ML estimates for known or invented materials (not first-principles results):

When ScPt₃Al₂ in P6₃/mmc is calculated with ML-r2SCAN meta-GGA, the longitudinal sound velocity is 4.85 km s⁻¹.